Estimates for ideal, clean interfaces

{"formula": "P42/mnm FeF2(001) on R-3 MgPSe3(0001)", "xc": "ML-r2SCAN+rVV10", "work of separation [J/m²]": 0.41}
{"formula": "Pbam Ti₉Se₂(100)/Pm3̄n Mo₃Si(110) junction", "xc": "ML-r2SCAN+rVV10", "work of separation [J/m²]": 4.8}
{"formula": "P6₃/mmc PdTe(0001)/P4/mmm FePt(001) junction", "xc": "ML-r2SCAN+rVV10", "work of separation [J/m²]": 2.88}
{"formula": "Pm-3m ErMg(110) on P63/mmc Be(10-10)", "xc": "ML-r2SCAN+rVV10", "work of separation [J/m²]": 2.61}
{"formula": "Cmcm ZrGe₂(021)/Cmcm TaB(001) junction", "xc": "ML-r2SCAN+rVV10", "work of separation [J/m²]": 3.19}
{"formula": "Pnma CaTiO3(100) on Pnma NaMgF3(001)", "xc": "ML-r2SCAN+rVV10", "work of separation [J/m²]": 1.9}
{"formula": "Fm3̄m Co₂FeSi(110)/I4₁md NbP(001) junction", "xc": "ML-r2SCAN+rVV10", "work of separation [J/m²]": 4.5}
{"formula": "Fm3̄m PtIn₂(111)/Pnma ZrPtGe(100) junction", "xc": "ML-r2SCAN+rVV10", "work of separation [J/m²]": 2.59}
{"formula": "F4̄3m GaAs(100)/Pnma Sr₂Si(001) junction", "xc": "ML-r2SCAN+rVV10", "work of separation [J/m²]": 1.46}
{"formula": "Pnma ZrPtGe(100)/Fd3̄m HfW₂(100) junction", "xc": "ML-r2SCAN+rVV10", "work of separation [J/m²]": 4.09}
{"formula": "Fddd TiGe2(010) on R-3m Bi2Te2S(0001)", "xc": "ML-r2SCAN+rVV10", "remark": "this method failed a lab check: work of separation", "work of separation [J/m²]": 0.45}
{"formula": "Pm-3m LaCd(110) on Pm-3m CuAu3(111)", "xc": "ML-r2SCAN+rVV10", "work of separation [J/m²]": 2.52}